Surrogate-model predictions

{"formula": "C", "sg": "Fd-3m", "case": "Fe hopping via vacancies, diamond-cubic, on C's site, paired with a vacancy of C, charge -1", "xc": "ML-r2SCAN", "rate-limiting migration barrier [eV]": 7.3}
{"formula": "baddeleyite-type HfO₂", "case": "interstitial vanadium atom paired with a substitutional Cd impurity at the Hf site", "xc": "ML-HSE06", "remark": "shallow levels aren't counted", "(3+/2+) defect level above the top of the valence band [eV]": 0.3}
{"formula": "diamond cubic Si", "sg": "Fd-3m", "case": "Pd on Si's site next to interstitial Cl", "xc": "ML-predicted HSE06", "pair binding energy at total charge 0 [eV]": 1.25}
{"formula": "wurtzite ZnO", "case": "nearest-neighbor pair of Na at a Zn site and Na replacing a Zn atom", "xc": "surrogate HSE06", "energy released by the reaction Na_Zn(-1) + Na_Zn(-1) → Na_Zn–Na_Zn(-2) [eV]": -0.56}
{"formula": "crystalline InGaZnO4, with Ga and Zn ordered in rows", "case": "single Fe atom replacing Zn with P occupying one O site as its nearest neighbour", "xc": "ML-HSE06", "binding energy (positive if they attract) (Fe_Zn(+1) + P_O(0) → Fe_Zn–P_O(+1)) [eV]": 0.74}
{"formula": "alpha-Al2O3", "case": "nearest-neighbour pair of Na at an interstitial site and the Na-on-Al substitution", "xc": "estimated HSE06", "remark": "shallow levels aren't counted", "+1/0 ionization level above the VBM [eV]": 0.91}
{"formula": "hafnon (HfSiO4)", "case": "O vacancy complexed with vanadium in an interstitial position", "xc": "ML-HSE06", "remark": "shallow levels aren't counted", "trap level Et − Ev (5+/4+) [eV]": 1.61}
{"formula": "4H-SiC", "sg": "P63mc", "case": "one O atom in place of a host C atom as a nearest neighbour of substitutional F on the C site", "xc": "surrogate HSE06", "binding energy associated with F_C(+1) + O_C(+2) → F_C–O_C(+3) [eV]": -0.1}
{"formula": "diamond-cubic Ge", "sg": "Fd-3m", "case": "nearest-neighbor pair of an O interstitial and Au replacing a Ge atom", "xc": "ML-estimated HSE06", "remark": "shallow levels aren't counted", "transition level above valence band (0/-1) [eV]": 0.23}
{"formula": "ZnTe", "sg": "F-43m", "case": "Ru migration by the interstitial mechanism, zinc-blende, charge +1", "xc": "surrogate r2SCAN", "migration energy [eV]": 0.82}
{"formula": "wurtzite GaN", "case": "antimony replacing a gallium atom beside phosphorus on the nitrogen site", "xc": "ML-predicted HSE06", "binding energy (Fermi level at mid-gap) [eV]": 0.03}
{"formula": "rock-salt MgO", "case": "Sc at a site normally held by Mg with the Ni_i defect as its nearest neighbour", "xc": "ML-HSE06", "binding energy (positive if they attract) (between neutral defects) [eV]": 0.47}
{"formula": "monoclinic ZrO2", "case": "C_O-Zn_Zr complex", "xc": "estimated HSE06", "remark": "shallow levels aren't counted", "location of ε(+2/+1) above the valence band edge [eV]": 3.47}
{"formula": "zinc-blende GaAs", "case": "Na-on-Ga substitution paired with Sr at a site normally held by Ga at nearest-neighbour distance", "xc": "ML-HSE06", "remark": "shallow levels aren't counted", "charge transition level (0/-1) below the conduction band minimum [eV]": 1.12}
{"formula": "zinc-blende GaP", "case": "first-neighbour pair formed by the Ge_Ga substitutional defect and the Cu_i defect", "xc": "ML-predicted HSE06", "E_B (neutral) [eV]": 1.12}
{"formula": "TiC", "case": "Ru_C bound to a nearest-neighbour C vacancy, rock-salt", "xc": "ML-r2SCAN", "activation energy for migration [eV]": 4.56}
{"formula": "bixbyite Y2O3", "case": "Sc_Y-Ti_Y complex", "xc": "ML-estimated HSE06", "remark": "shallow levels aren't counted", "+2/+1 thermodynamic level (from VBM) [eV]": 0.45}
{"formula": "Hf0.5Zr0.5O2 in hafnia's polar orthorhombic form, with Hf and Zr in alternate (001) planes", "case": "Zn substituting for Zr paired with a vacant Zr site", "xc": "surrogate HSE06", "remark": "shallow levels aren't counted", "ε(-1/-2) referenced to the valence band edge [eV]": 1.49}
{"formula": "TiO2", "case": "interstitial Fe atoms in the +2 charge state, rutile", "xc": "estimated r2SCAN", "diffusion barrier [eV]": 1.39}
{"formula": "cubic In2O3", "case": "beryllium interstitial beside nitrogen in place of one oxygen atom", "xc": "ML-estimated HSE06", "binding energy (positive if they attract) (N_O(+4) + Be_i(+2) → N_O–Be_i(+6)) [eV]": -2.4}
{"formula": "Si3N4", "sg": "P63/m", "case": "mobile interstitial Hf in the 0 charge state, β-phase", "xc": "ML-r2SCAN", "diffusion barrier [eV]": 0.7}
{"formula": "wurtzite AlN", "case": "O on N's site next to interstitial Cr", "xc": "estimated HSE06", "remark": "shallow levels aren't counted", "thermodynamic charge transition level (+4/+3) from the valence band [eV]": 0.05}
{"formula": "rhombohedral LaAlO3", "case": "single Be atom replacing Al with Ba substituting for La as its nearest neighbour", "xc": "ML-predicted HSE06", "binding energy (positive if they attract) (Ba_La(0) + Be_Al(+1) → Ba_La–Be_Al(+1)) [eV]": 0.78}
{"formula": "ZnS", "sg": "F-43m", "case": "mobile interstitial As, q = +1, zinc-blende", "xc": "ML-predicted HSE06", "migration energy [eV]": 0.78}
{"formula": "GeO2", "sg": "P3121", "case": "Fe migration by the interstitial mechanism, α-quartz, charge 0", "xc": "ML-HSE06", "activation energy for migration [eV]": 0.39}
{"formula": "zinc-blende InP", "case": "Ga_P-Mn_i pair", "xc": "ML-predicted HSE06", "binding energy evaluated at the valence band's top [eV]": 0.12}
{"formula": "α-quartz SiO2", "sg": "P3221", "case": "nearest-neighbor pair of N replacing an O atom and Ga at an O site", "xc": "surrogate HSE06", "binding energy (positive if they attract) (Fermi level at the conduction band's bottom) [eV]": -0.62}
{"formula": "hexagonal La2O3", "case": "Fe at a La site paired with an extra, interstitial N atom", "xc": "surrogate HSE06", "remark": "shallow levels aren't counted", "ε(-3/-4) referenced to the valence band edge [eV]": 4.98}
{"formula": "β-Ga2O3", "case": "substitutional P on the O sublattice paired with an extra, interstitial O atom", "xc": "surrogate HSE06", "defect-pair binding energy for P_O(+1) + O_i(0) → P_O–O_i(+1) [eV]": 2.33}
{"formula": "cubic BN", "case": "single Hf atom replacing B next to P substituting for N", "xc": "ML-predicted HSE06", "remark": "shallow levels aren't counted", "+3/+2 thermodynamic level (from VBM) [eV]": 0.17}
{"formula": "zinc-blende SiGe", "sg": "F-43m", "case": "Pd-on-Ge substitution adjacent to P on the Si sublattice, an ordered alloy", "xc": "estimated HSE06", "charge-conserving binding energy for P_Si(+1) + Pd_Ge(-2) → P_Si–Pd_Ge(-1) [eV]": 1.07}
{"formula": "ZrSiO4", "sg": "I41/amd", "case": "Al_Zr-Re_Zr pair", "xc": "ML-HSE06", "energy lowering upon pairing, Al_Zr(-1) + Re_Zr(0) → Al_Zr–Re_Zr(-1) [eV]": 0.08}